Predictions of a model fitted to DFT for materials that may not exist (not first-principles results):

[ML-r²SCAN] Zr8PdPt2 (C2/m): T_vis of a 10 nm film = 20.5 %